ML estimates for materials that may not exist:

When O6Pd2SrZn (P-31m) is calculated with ML-r2SCAN, the G is 43 GPa. When sodium selenide (Na2Se) (Pnma) is calculated with ML-r2SCAN+rVV10, the G is 14 GPa.